Estimates, from a fitted model

Table. ML-estimated band gap [electron volts].
Ce(GaS2)3 2.27
LiGa5S8 3.46
Al2Cr2Ag2S7 1.72
InAs0.7N0.3 0.31
AgCdSbS3 1.91
AgSb(SO4)2 3.79
Y4GaSbTe9 0.54
TiSnRu2 0.12
Cs2SnI5.77Cl0.23 1.30
Ca3Al3N5 [P-1] 3.73
MoAs2S5 1.64
Sn0.96B0.04O2 3.89
HgICl 3.11
Tl0.9Cu0.1InS2 2.11
Tb0.23Lu0.77VO4 3.62
B2BaCd0.2S5.2Sr 3.31
Li8Co3Ge9Bi2O28 3.08
Ru0.7C0.3O2 0.82
BiGdO8Sb2 3.26
B0.8Al0.2P 2.07
Y(TlTe)3 0.77
Sr2Cd5B4WO16 3.68
Zn0.4Mg0.6Ga2O4 4.84
SbSe2 1.16
Pr2CN2O2 4.05
MgP0.5Nb1.5Ni3O9 2.92
Ce3Mg0.5Ge0.2Si0.8S7 2.38
RbPr2Li3Te5 1.52
Cd0.75In1.575Ga0.525Ag0.2Te4 1.03
Ni0.19Cu0.81Fe2S4 0.26
Cs3Ta2AsSe11 1.48
Ag2As2GeSe6 1.60